According to ML-r2SCAN meta-GGA, K2IrAgH6 (P-3m1) has an effective mass of electrons of 0.8 m_0.